# Machine-learning estimates for materials that may not exist

YScO2Se [P21/m], F on Se's site by ML-HSE (remark: further charges may be stable) => (+1/0) thermodynamic transition level above the valence band edge 2.8 eV
Ge4Se9 [Pca21], I_{Se} by ML-HSE (remark: further charges may be stable) => (+1/0) thermodynamic transition level above the valence band edge 1.3 eV
calcium thioaluminate (CaAl2S4) [P4/nbm], S_{Al} by ML-HSE (remark: further charges may be stable) => (+1/0) thermodynamic transition level above the valence band edge 1.5 eV
C16H6O8Pb2 [C2/m], F_{O} by ML-HSE (remark: further charges may be stable) => (+1/0) thermodynamic transition level above the valence band edge 2.4 eV